Estimated by a model fitted to DFT

4H-silicon carbide (#186), arsenic–yttrium complex (As(Si)–Y(Si)) by ML-estimated HSE06 -> pairing energy (neutral pair from neutral constituents, > 0 is attractive) 2.87 eV
α-quartz SiO2 (P3221), vacancy of Si next to interstitial K by estimated HSE06 -> pairing energy (Vac(Si)^{×} + K(i)^{•} -> (Vac(Si)–K(i))^{•}, > 0 is attractive) 1.13 eV
α-aluminum oxide, tin–carbon complex (Sn(Al)–C(i)) by estimated HSE06 (remark: shallow levels aren't counted) -> (+3/+2) thermodynamic transition level above the valence band edge 2.02 eV
HfO2 (hafnia) (#29), silver–lanthanum complex (Ag(Hf)–La(Hf)) by ML-HSE06 -> pairing energy (Ag(Hf)′′′ + La(Hf)′ -> (Ag(Hf)–La(Hf))′′′′, > 0 is attractive) -0.19 eV
β-gallium(III) oxide (#12), C(i) migration, 2- charge state by estimated r2SCAN -> migration barrier 1.48 eV
diamond-cubic silicon (#227), C(i) migration, 2- charge state by surrogate HSE06 -> migration barrier 0.65 eV
ordered Hf0.5Zr0.5O2 (#7), silicon–zinc complex (Si(O)–Zn(Zr)), modeled as an ordered alloy by ML-estimated HSE06 (remark: shallow levels aren't counted) -> (0/-2) thermodynamic transition level below the conduction band edge 1.98 eV